Surrogate-model predictions

When CuAu(101) on V-ended SrVO3(001) (cubic perovskite structure) is calculated with ML-estimated r2SCAN+rVV10 (remark: this method has passed no lab check, and failed one on pairs that react), the ideal work of separation (W_sep) is 1.16 J/m^2.
When the ScGe (111)/AgInS2 (101) interface is calculated with ML-estimated r2SCAN+rVV10 (remark: this method failed a lab check: work of separation), the separation work is 1.07 J/m^2.